Estimated by a model fitted to DFT

With estimated HSE06, we obtain for Nb on Mg's site next to Sr on Mg's site in MgO (Fm-3m) an Eb for (Nb(Mg)-Sr(Mg))′ formed from Nb(Mg)× + Sr(Mg)× + e⁻ (> 0 is attractive) of 0.33 eV. Calculations on interstitial Be next to interstitial Be in wurtzite GaN (P63mc) with ML-predicted HSE06 (remark: shallow levels aren't counted) yield an ε(+4/+2) − Ev of 2.53 eV. Calculations on C on Ga's site next to interstitial F in zinc-blende GaAs (F-43m) with estimated HSE06 yield an Eb for Fermi energy at the valence band edge (> 0 is attractive) of 0.37 eV. Calculations on the Ta–Li complex (Ta(Zr)–Li(Si)) in zircon (ZrSiO₄) with ML-predicted HSE06 (remark: shallow levels aren't counted) yield an ε(-2/-3) − Ev of 6.22 eV. With ML-estimated HSE06, we obtain for the Na–In complex (Na(Al)–In(Al)) in zincblende aluminum arsenide (remark: shallow levels aren't counted) an acceptor ionization energy (0/-1) of 0.5 eV. Calculations on the Ni–Al complex (Ni(Ge)–Al(Ge)) in rutile germanium dioxide (P4₂/mnm) with estimated HSE06 yield an Eb for Fermi energy at the conduction band edge (> 0 is attractive) of -0.7 eV. Calculations on the Li–In complex (Li(Ga)–In(Ga)) in β-gallium oxide with ML-estimated HSE06 yield an Eb for (In(Ga)-Li(Ga))× formed from In(Ga)× + Li(Ga)× (> 0 is attractive) of 0.08 eV. With ML-estimated HSE06, we obtain for N on O's site next to interstitial Fe in alpha-quartz SiO2 (P3221) an Eb for (N(O)-Feᵢ)′ formed from N(O)′ + Feᵢ× (> 0 is attractive) of 0.41 eV. With ML-estimated HSE06, we obtain for Teᵢ migration in tetragonal tin monoxide (q = +6) a migration barrier of 1.81 eV. With estimated HSE06, we obtain for the Y–Fe complex (Y(Al)–Fe(Al)) in alpha-alumina (R3̄c) an Eb for (Fe(Al)-Y(Al))× formed from Fe(Al)× + Y(Al)× (> 0 is attractive) of 0.17 eV. Calculations on Luᵢ migration in polar orthorhombic hafnium oxide (q = +1) with estimated r2SCAN yield a migration barrier of 2.21 eV. With surrogate HSE06, we obtain for the Ge–B complex (Ge(C)–B(Si)) in 4H-silicon carbide (remark: shallow levels aren't counted) an Ec − ε(0/-1) of 1.93 eV.